Surrogate-model predictions

InI(010) [Cmcm] on an AlF$_3$(01$\bar{1}$2) [R$\bar{3}$c] substrate by surrogate r2SCAN+rVV10 → work per unit area to separate the interface into two free surfaces 0.2 J/m^2
NaAlF$_4$(010) [Cmcm] on a MgSe$_2$(110) [Pa$\bar{3}$] substrate by surrogate r2SCAN+rVV10 → work per unit area to separate the interface into two free surfaces 0.22 J/m^2
Sc$_5$Si$_3$(0001) [P6$_3$/mcm] on a Na$_2$O(111) [Fm$\bar{3}$m] substrate by surrogate r2SCAN+rVV10 (remark: this method failed a lab check: work of separation) → work per unit area to separate the interface into two free surfaces 1.59 J/m^2
Fd-3m SrPd2(111) on R-3c RhF3(01-12) by surrogate r2SCAN+rVV10 (remark: this method failed a lab check: work of separation) → work per unit area to separate the interface into two free surfaces 2.66 J/m^2
Pt$_3$Ge$_2$(101) [Pnma] on a MoP(10$\bar{1}$0) [P$\bar{6}$m2] substrate by surrogate r2SCAN+rVV10 → work per unit area to separate the interface into two free surfaces 2.09 J/m^2
Cmcm BaCu4S3(010) on P42/mnm ZnF2(101) by surrogate r2SCAN+rVV10 → work per unit area to separate the interface into two free surfaces 0.61 J/m^2
TaTe$_2$(20$\bar{1}$) [C2/m] on a NdCd(111) [Pm$\bar{3}$m] substrate by surrogate r2SCAN+rVV10 → work per unit area to separate the interface into two free surfaces 1.49 J/m^2
Pnma CoB(001) on I41/a CaWO4(101) by surrogate r2SCAN+rVV10 (remark: this method failed a lab check: work of separation) → work per unit area to separate the interface into two free surfaces 1.01 J/m^2
Im-3m Mo(110) on Pm-3m CoGa(110) by surrogate r2SCAN+rVV10 → work per unit area to separate the interface into two free surfaces 4.47 J/m^2
NbAu$_2$(11$\bar{2}$0) [P6/mmm] on an Ir(110) [Fm$\bar{3}$m] substrate by surrogate r2SCAN+rVV10 → work per unit area to separate the interface into two free surfaces 4.66 J/m^2
interface between Ce(111) and Al-terminated Nb$_2$AlC(0001) by surrogate r2SCAN+rVV10 (remark: this method has passed no lab check, and failed one on pairs that react) → reversible work per unit area to separate the interface into two free surfaces 2.79 J/m^2
Sr$_3$SnO(100) [Pm$\bar{3}$m] on an Ag$_2$F(10$\bar{1}$0) [P$\bar{3}$m1] substrate by surrogate r2SCAN+rVV10 → work per unit area to separate the interface into two free surfaces 2.75 J/m^2